compound; functional; remark; n-type SBH [eV]
Mn3Ga(001) contact on Na2Te(111); ML-r²SCAN+rVV10 with HSE06 band edges; this method failed a lab check; 0.28
Im-3m W(110) on Fd-3m La2Zr2O7(110); ML-r²SCAN+rVV10 with HSE06 band edges; this method failed a lab check; 1.79
Nb(110) contact on Li3TaO4(001); ML-r²SCAN+rVV10 with HSE06 band edges; this method failed a lab check; 1.67
ScGe(001) contact on BP(100); ML-r²SCAN+rVV10 with HSE06 band edges; this method failed a lab check; 1.06